Ba3Si5C2O5 (space group Imma)
functional: ML-HSE
remark: without LO-TO splitting
highest Γ-point phonon frequency: 1078 cm-1